Approximate values from a learned model for real and hypothetical materials

With ML-r2SCAN, we obtain for Ta3In on amorphous ZrO2 with 4.5 O/nm² between them (remark: a learned potential made the glass) an unrelaxed W_sep of 2.92 J/m².
With ML-r2SCAN, we obtain for Ga7YN8 (gallium yttrium nitride) (Cm, No. 8) (remark: without LO-TO splitting) an ω_max(Γ) of 718 cm⁻¹.
Calculations on the (101) surface of V2RhSiAs2 (P21/m) with an ML model of the study of adsorption in HSE06 (starting from r2SCAN's structures) yield a ΔE_ads(H2O) at the HSE06 level of -0.58 eV.
Calculations on cubic V3Si(100) deposited on chalcopyrite ZnSnSb2(110) with ML-r2SCAN+rVV10 with HSE06 band edges (remark: this method failed a lab check) yield a barrier height ΦBn of 0.30 eV.
Calculations on the (132) facet of Cr4C3N (Pmm2, No. 25) with ML-r2SCAN yield a work function of 4.30 eV.
With ML-r2SCANh, we obtain for NaTaO3 (sodium tantalum oxide) (R3c, No. 161) a static relative permittivity of 48.3.
With ML-r2SCAN+rVV10, we obtain for aragonite-type LaBO3(100)/orthorhombic PbBr2(001), fit 2 (remark: this method failed a lab check) a work of separation of 0.68 J/m².
Calculations on SrRu2Si2 (strontium ruthenium silicide) (I4/mmm, No. 139) with ML-r2SCAN yield an average linear thermal expansion coefficient at 300 K of 8.4 10⁻⁶/K.
With ML-r2SCAN, we obtain for the a-HfO2–Pd3Ta interface (remark: a learned potential made the glass; this method failed a lab check) an effective workfunction Φ_eff of 4.31 eV.
Calculations on a N(Ge) center in GeO2 (Pca21, No. 29) with ML-PBE0 (remark: further charges may be stable) yield an acceptor ionization energy (0/-1) of 3.82 eV.
Calculations on Si–Ti–O–N glass (18.9 at.% Si, 15.5 at.% Ti, 59 at.% O and 6.6 at.% N) with ML-r2SCAN (remark: a learned potential made the glass) yield a predicted bandgap with tail states of 2.46 eV.
Calculations on β-Al0.75In0.25GaO3/β-Al1.5In0.5O3 on β-Al0.5Ga1.5O3(010) with an ML model of a dielectric-dependent hybrid with spin–orbit coupling (remark: this method failed a lab check) yield a barrier height for holes going from β-Al0.75In0.25GaO3 to β-Al1.5In0.5O3 of 0.26 eV.
Calculations on CrPS4 (2L) with ML-r2SCAN+rVV10 (remark: this method failed a lab check) yield a work of separation of 0.254 J/m².
Calculations on Y7Hf22Ge3Pd12Rh28 (Cm, No. 8) with ML-r2SCAN yield a plasma energy of 2.35 eV.
Calculations on In0.6875Al0.0625Ga0.25As/Al0.25Ga0.75Sb on GaP(110) with ML-HSE06 with spin–orbit coupling (remark: this method failed a lab check) yield a barrier height for electrons going from In0.6875Al0.0625Ga0.25As to Al0.25Ga0.75Sb of 0.23 eV.
With ML-r2SCAN, we obtain for the (20-21) facet of Mg-Au compound Mg3Au (P63/mmc, No. 194) a work function of 3.75 eV.